Task: estimate the ML-r²SCAN+rVV10 shifted to the HSE06 gap result for Ag1 C2 F1 O4 Sn1 (space group #14).
Answer: efficiency of an ideal solar cell 0.5 μm thick by direct absorption 1 %